Estimates, from a fitted model

# ML-estimated Debye temperature [kelvin]; ML-estimated linear thermal expansivity [10⁻⁶/K]
Sn0.68In0.32Te = 190, 20.7
PbSn2O4 = 260, 12.2
Mn2.15Ir5B1.7Si0.3 = 300, 9.4
cubic Ni6Mo6N (Fd-3m) = 480, 8.5
TiFe4P2 = 450, 11.8
Sr5In4Bi5 = 150, 18.5
tetragonal CaTiGe3 (I4mm) = 340, 13.9
Na(PSe)2 = 190, 24.1
InCoSb = 290, 13.5
Co2Nd3Si7 = 440, 11.9
BaCu2PbS4 = 240, 12.1
tetragonal NbTa2Ga4 (I4/mmm) = 350, 9.5
Cs8As44 = 150, 24.6
Rb4Au7Ge2 = 130, 27.0
Na0.6AlSe1.9S0.1 = 200, 17.3
Hf5CuSi3 = 360, 9.2
La3Pt20As6 = 210, 11.0
LaSrPO = 300, 12.6
DyZrNb = 200, 7.8
PrV4As12 = 380, 11.4
ErSbPt = 260, 9.6
Ce3Co13Si2 = 300, 10.5
HfSnN2 (I4/mmm) = 340, 7.4
Na7Ta3Se11 = 160, 27.3
tetragonal CeAl2Ge2 (I4/mmm) = 290, 12.8
CaSi3 = 510, 13.3
Ca5Ga4Bi5 = 190, 17.9
Zr3Pt7 = 280, 8.9
orthorhombic CsNO2 (Imm2) = 150, 36.5
BaAs12Os4 = 340, 8.7
YGe3 = 330, 15.2
MgPdP = 290, 14.8